Values estimated by a neural network for known or invented materials

Q: What does ML-HSE give for Ag5SbCl12 (space group C2/m)?
A: The predicted E$_{g}$ is 0.0 eV.

Task: estimate the ML-HSE result for Ba3SrAuF10 (space group I41/amd).
Answer: predicted E$_{g}$ 2.4 eV

Task: estimate the ML-HSE result for trigonal LiGaS$_{2}$ (lithium gallium sulfide) (space group P3m1).
Answer: predicted E$_{g}$ 2.0 eV

Task: estimate the ML-HSE result for rhombohedral TmAgTi$_{2}$O$_{6}$ (space group R32) (remark: 4f levels left out).
Answer: predicted E$_{g}$ 3.4 eV

Q: What does ML-HSE give for orthorhombic AgCoSiS$_{4}$ (space group Imma)?
A: The predicted E$_{g}$ is 1.7 eV.

Task: estimate the ML-HSE result for monoclinic Al$_{4}$Sb$_{3}$ (space group C2/m).
Answer: predicted E$_{g}$ 0.0 eV

Task: estimate the ML-HSE result for triclinic Rb$_{7}$PaCoSe$_{7}$ (space group P1).
Answer: predicted E$_{g}$ 2.5 eV

Q: What does ML-HSE give for monoclinic Na$_{4}$CdP$_{2}$ (space group P2$_{1}$/m)?
A: The predicted E$_{g}$ is 1.1 eV.